ML estimates for materials that may not exist

## Y₄Ti₃AlGa₆ [Fmmm]
ML-DFT (PBEsol) results
Young's modulus: 135 GPa

## MgB₂GeN₄ [Pmn2₁]
ML-r²SCAN+rVV10 results
Young's modulus: 378 GPa

## Cu2RuGa [P4/mmm]
ML-DFT (r2SCAN) results
Young's modulus: 192 GPa

## Y₄Si₁₄GeRh₂₂ [P3m1]
ML-DFT (r2SCAN) results
Young's modulus: 236 GPa

## FeNbTe [F4̄3m]
ML-DFT (r2SCAN) results
Young's modulus: 159 GPa

## ZnGa2GeN4 [I-42m]
ML-DFT-LDA results
Young's modulus: 265 GPa

## Ba4InCuTcNi6 [P4mm]
ML-DFT (r2SCAN) results
Young's modulus: 42.7 GPa

## MgSc₁₂Pd₆Au₄ [Im3̄m]
ML-DFT (r2SCAN) results
Young's modulus: 97 GPa

## Sc3Mg4Al [I4/mmm]
ML-DFT (r2SCAN) results
Young's modulus: 86 GPa

## BaSrAg₂Sb₂ [P1]
ML-r²SCAN+rVV10 results
Young's modulus: 68 GPa

## Pr₄Mg₇P₆ [C2/m]
ML-DFT (r2SCAN) results
Young's modulus: 109 GPa

## Nb2Cr3Cu [P63/mmc]
ML-DFT (r2SCAN) results
Young's modulus: 184 GPa

## Mg4S5Cl6 [P-31m]
ML-DFT (r2SCAN) results
Young's modulus: 28.2 GPa

## TiMnPdAu [F4̄3m]
ML-DFT (r2SCAN) results
Young's modulus: 104 GPa

## InMn₄B₄ [P4₂/n]
ML-DFT (r2SCAN) results
Young's modulus: 252 GPa

## Cs₈VAs₁₄O₃F [P1]
ML-r²SCAN+rVV10 results
Young's modulus: 12.7 GPa